Estimated by a model fitted to DFT

ML-estimated r2SCAN+rVV10 predicts that Mo$_{3}$Ge(111) (Pm$\bar{3}$n) deposited on NdMg$_{2}$(111) (Fd$\bar{3}$m) has a work of separation of 3.1 J m⁻².